Machine-learning estimates, not calculations

ML-HSE06 hybrid DFT run on monoclinic ZrO2 (P21/c), Li on Zr's site next to Si on O's site finished: binding energy (positive if they attract) (Li_Zr(-3) + Si_O(-1) → Li_Zr–Si_O(-4)) = 0.18 eV